At the ML-r2SCAN level, the (-111) surface of Ba4Gd2V2SiO15 (P-1) shows an energy of occupied surface states above the valence band maximum of 0.37 eV.

According to ML-r2SCAN+U, the (022̄1) surface plane of Ba₂La₂MgTe₂O₁₂ (R3̄, rhombohedral) has an energy of occupied surface states above the valence band maximum of 0.7 eV.

At the ML-r2SCAN level, the (101̄0) surface plane of scandium(III) fluoride (P3̄c1, trigonal) shows an energy of occupied surface states above the valence band maximum of 0.51 eV.

According to ML-r2SCAN, the (3 1 0) surface plane of Sr₉Ge₄O (I4/m, tetragonal) has an energy of occupied surface states above the valence band maximum of 0.15 eV.

According to ML-r2SCAN, the (1 3 1) surface plane of Sr₉Cu₂Zn₄O₁₄ (C2/m, monoclinic) has an energy of occupied surface states above the valence band maximum of 0.50 eV.

At the ML-r2SCAN+rVV10 level, the (1 0 0) surface plane of KLiTe (P4/nmm, tetragonal) shows an energy of occupied surface states above the valence band maximum of 0.27 eV.

According to ML-r2SCAN, the (112̄0) surface plane of K₂TlBiF₆ (R3, rhombohedral) has an energy of occupied surface states above the valence band maximum of 0.18 eV.

According to ML-r2SCAN+rVV10, the (0 1 0) surface plane of BaSrZnP₂ (Cmc2₁, orthorhombic) has an energy of occupied surface states above the valence band maximum of 0.14 eV.

At the ML-r2SCAN level, the (1 0 0) surface plane of ZnY₂O₄ (Fd3̄m, cubic) shows an energy of occupied surface states above the valence band maximum of 0.27 eV.

At the ML-r2SCAN level, the (100) surface of Cs2BeSnO4 (I-4) shows an energy of occupied surface states above the valence band maximum of 0.6 eV.

At the ML-r2SCAN level, the (1 0 0) surface plane of Rb₂BaNb₂O₇ (C2/m, monoclinic) shows an energy of occupied surface states above the valence band maximum of 0.16 eV.

At the ML-r2SCAN level, the (101̄0) surface plane of Rb₃B₆H₁₂Se₄Cl (P6₃mc, hexagonal) shows an energy of occupied surface states above the valence band maximum of 0.30 eV.

According to ML-r2SCAN, the (1 0 2̄) surface plane of zirconium selenite (P2₁/c, monoclinic) has an energy of occupied surface states above the valence band maximum of 0.9 eV.

According to ML-r2SCAN+U, the (1 0 2̄) surface plane of Li₄Fe₂O₅ (P2₁/c, monoclinic) has an energy of occupied surface states above the valence band maximum of 0.29 eV.

According to ML-r2SCAN+U, the (0 0 1) surface plane of Co₄Cr₂O₉ (C2/c, monoclinic) has an energy of occupied surface states above the valence band maximum of 0.34 eV.

At the ML-r2SCAN level, the (001) surface of MoO3 (P212121) shows an energy of occupied surface states above the valence band maximum of 0.18 eV.